Formula, Space group, Method, Incompressibility [GPa]
Ag2MnPO4, P1, ML-DFT (r2SCAN), 87
Ba2LaRuO6, P1, ML-DFT (r2SCAN), 122
Ge2O6Rb5, "C2/c, monoclinic", ML-DFT (r2SCAN), 33.1
CrPd5ZnS2, Cmmm, ML-DFT (PBEsol), 140
Cu4La3Si4, "Immm, orthorhombic", ML-DFT (r2SCAN), 96
CoZr3S6, R-3, ML-DFT (r2SCAN), 65
CaH2Pt2Y, "P-3m1, trigonal", ML-DFT (r2SCAN), 89
CeCl6Li2, "P-4b2, tetragonal", ML-r2SCAN+D4, 21.7